Formula, Symmetry, Method, Result
C5MoZr4, "R-3m, #166", ML-DFT (r2SCAN), electrical resistivity times electron mean free path (ρ·λ) for transport along the best axis 23 ×10⁻¹⁶ Ω m²
MnAs2S4, C2/m, ML-r2SCAN+rVV10 shifted to the HSE06 gap, estimated excess of the optical onset over the energy gap 0.27 eV
Zn4B6O12S, I-43m, ML-r2SCAN shifted to the HSE06 gap, maximum theoretical PV efficiency for a 0.5-micrometer-thick absorber (direct absorption only) 0 %
ScTa12Sb5Au, Pmmm, ML-DFT (r2SCAN), reflectivity at 450 nm 51 %